Surrogate-model predictions

Calculations on P6/mmm zirconium diboride (11-20) on a Pm-3m PdCu3(100) substrate with surrogate r2SCAN+rVV10 yield a work of separation of 4.06 J/m². With surrogate r2SCAN+rVV10, we obtain for P6/mmm ScB2(10-11) on Pm-3m Cu3Au(111) a work of separation of 2.99 J/m².